Estimates for ideal, clean interfaces

B2 HoRh(110) deposited on orthorhombic YGe(111); estimated r²SCAN+rVV10; work of separation: 2.46 J/m²
C15 NdMg2(110) deposited on rhombohedral B(11-20); estimated r²SCAN+rVV10 (remark: this method failed a lab check: work of separation); work of separation: 3.31 J/m²